# ML estimates for materials that may not exist (not first-principles results)

CdS(10-10) [P6_3mc] deposited on SrTiO3(100) [Pm-3m]
functional: ML-r²SCAN+rVV10 with HSE06 band edges
valence band offset of CdS with respect to SrTiO3: 1.25 eV

P63/mmc YSF(0001) on P31c Ge3N4(10-10)
functional: ML-r²SCAN+rVV10 with HSE06 band edges
valence band offset of YSF with respect to Ge3N4: -0.21 eV

SrGd2O4(001) [Pnma] deposited on Sm2O2S(0001) [P-3m1]
functional: ML-r²SCAN+rVV10 with HSE06 band edges
remark: 4f levels left out
valence band offset of SrGd2O4 with respect to Sm2O2S: -0.77 eV

Fd-3m PtAl2O4(100) on P42/nmc ZrO2(101), fit 3
functional: ML-r²SCAN+rVV10 with HSE06 band edges
valence band offset of PtAl2O4 with respect to ZrO2: 1.85 eV

CaPdF6(01-12) [R-3] deposited on BiO2(100) [C2/c]
functional: ML-r²SCAN+rVV10 with HSE06 band edges
valence band offset of CaPdF6 with respect to BiO2: -2.81 eV

SiO2(101) [P4_12_12] deposited on InOF(011) [Fddd]
functional: ML-r²SCAN+rVV10 with HSE06 band edges
valence band offset of SiO2 with respect to InOF: -0.57 eV

I-42m Cu2HgGeS4(110) on I4mm BaSrTi2O6(100) [perovskite (110)]
functional: ML-r²SCAN+rVV10 with HSE06 band edges
valence band offset of Cu2HgGeS4 with respect to BaSrTi2O6: 2.04 eV

P21/c Pb2O3(100) on P63/mmc MoTe2(0001)
functional: ML-r²SCAN+rVV10 with HSE06 band edges
valence band offset of Pb2O3 with respect to MoTe2: -0.84 eV

Li2Se(110) [Fm-3m] deposited on HfO2(101) [P4_2/nmc]
functional: ML-r²SCAN+rVV10 with HSE06 band edges
valence band offset of Li2Se with respect to HfO2: 2.29 eV

CdBr2(0001) [P6_3mc] [4H polytype] deposited on SbI3(0001) [R-3]
functional: ML-r²SCAN+rVV10 with HSE06 band edges
valence band offset of CdBr2 with respect to SbI3: -1.66 eV

Sb2TeSe2(0001) [R3m] deposited on FeSi2(010) [Cmce]
functional: ML-r²SCAN+rVV10 with HSE06 band edges
valence band offset of Sb2TeSe2 with respect to FeSi2: 0.01 eV

NaCl(100) [Fm-3m] deposited on BaAgP(0001) [P6_3/mmc]
functional: ML-r²SCAN+rVV10 with HSE06 band edges
valence band offset of NaCl with respect to BaAgP: -5.81 eV

BaF2(110) [Fm-3m] deposited on Rb2SnCl6(110) [Fm-3m], coincidence cell 2
functional: ML-r²SCAN+rVV10 with HSE06 band edges
valence band offset of BaF2 with respect to Rb2SnCl6: -0.70 eV

BaZnF4(110) [Cmc2_1] deposited on BiPO4(0001) [P3_121]
functional: ML-r²SCAN+rVV10 with HSE06 band edges
valence band offset of BaZnF4 with respect to BiPO4: -1.02 eV

Rb2TeCl6(110) [Fm-3m] deposited on BeTe(110) [F-43m]
functional: ML-r²SCAN+rVV10 with HSE06 band edges
valence band offset of Rb2TeCl6 with respect to BeTe: -2.49 eV

As2Te3(100) [C2/m] deposited on CaHfN2(001) [P4/nmm]
functional: ML-r²SCAN+rVV10 with HSE06 band edges
valence band offset of As2Te3 with respect to CaHfN2: -0.19 eV

Ba3MgNb2O9(11-20) [P-3m1] deposited on HoNiSb(110) [F-43m]
functional: ML-r²SCAN+rVV10 with HSE06 band edges
remark: 4f levels left out
valence band offset of Ba3MgNb2O9 with respect to HoNiSb: -3.89 eV

P4/nmm BaHCl(001) on P63/mmc MoTe2(0001), fit 2
functional: ML-r²SCAN+rVV10 with HSE06 band edges
valence band offset of BaHCl with respect to MoTe2: -1.31 eV

Bi2Al4O9(010) [Pbam] deposited on InGaSb2(100) [P-4m2] [zincblende (110)]
functional: ML-r²SCAN+rVV10 with HSE06 band edges
valence band offset of Bi2Al4O9 with respect to InGaSb2: -2.85 eV

CuAlS2(110) [I-42d] deposited on Pb2ZrTiO6(110) [I4mm] [perovskite (100)]
functional: ML-r²SCAN+rVV10 with HSE06 band edges
valence band offset of CuAlS2 with respect to Pb2ZrTiO6: 1.62 eV

Fm-3m Ar(110) on R-3m KErS2(0001)
functional: ML-r²SCAN+rVV10 with HSE06 band edges
remark: 4f levels left out
valence band offset of Ar with respect to KErS2: -7.25 eV

AlInAs2(100) [P-4m2] [zincblende (110)] deposited on LaAlO3(110) [Pm-3m]
functional: ML-r²SCAN+rVV10 with HSE06 band edges
valence band offset of AlInAs2 with respect to LaAlO3: 3.61 eV

AgGaS2(101) [I-42d] deposited on LuNbO4(010) [C2/c]
functional: ML-r²SCAN+rVV10 with HSE06 band edges
valence band offset of AgGaS2 with respect to LuNbO4: 2.85 eV

P4/nmm LaSF(001) on P42/mnm Bi2MgO6(110)
functional: ML-r²SCAN+rVV10 with HSE06 band edges
valence band offset of LaSF with respect to Bi2MgO6: 0.91 eV